Rough figures, taken from calculations and perturbed at random.

The approximate r2SCAN meta-GGA data give the E_m in the (0 0 1) plane for interstitial Ge diffusion in wurtzite ZnO (net charge +4) (remark: In r2SCAN a form with the displaced host atom further from the guest, or the host further rearranged, lies up to 0.5 eV below the lowest compact form) as about 1.75 eV.
Density functional theory with approximate r2SCAN meta-GGA puts the upper bound on the 3D migration barrier for interstitial F diffusion in rutile SnO2 (singly negative) at 1.61 eV.
The short answer is that the approximate r2SCAN meta-GGA migration barrier for 3D percolation for interstitial Ru diffusion in diamond-cubic Si (net charge 0, unpaired electrons: 2) (remark: By the program's test, r2SCAN's top is a crossing of two electronic states, and not a smooth saddle) is about 1.20 eV.
Next is monolayer YOI stacked on monolayer GaSe (remark: this method failed a lab check: barrier for holes), where approximate r²SCAN+rVV10 with HSE06 band edges puts the valence-band offset (GaSe minus YOI) at 0.44 eV.
Approximate r2SCAN meta-GGA puts the ε(1-/2-) − E_v for a pair made of a Ca-for-Al substitution and an O monovacancy in alpha-Al2O3 (remark: at or just beyond a band edge in HSE06) at about 7.52 eV.
